Estimated by a model fitted to DFT

crystal, symmetry, system, functional, binding energy of the complex (positive = bound) for (V_Hf-vanadium_i)[-] from V_Hf[4-] + vanadium_i[3+] [eV]
monoclinic HfO2, "P21/c, monoclinic", vacancy on the hafnium sublattice complexed with a vanadium interstitial defect, surrogate DFT-HSE06, 5.49